Surrogate-model predictions (not simulated directly).

* Mg4IrPtSi2 (space group P-6m2): ML-r2SCANh ΔHf -0.7 eV per atom
* amorphous In19Te81: ML-r2SCAN+rVV10 (remark: a learned potential made the glass) ΔEf -0.1 eV per atom
* TaN/SiGe (100) Schottky junction: ML-r2SCAN interfacial energy γ -0.4 J m-2
* LaPt₅/InAs (100) Schottky junction: ML-r2SCAN with HSE06 band edges (remark: this method failed a lab check) φBn -0.4 eV